Machine-learning estimates, not calculations

With ML-estimated r²SCAN+rVV10, we obtain for Nb3Au (110) on ThRh3 (110) an interface separation energy of 5.56 J/m2.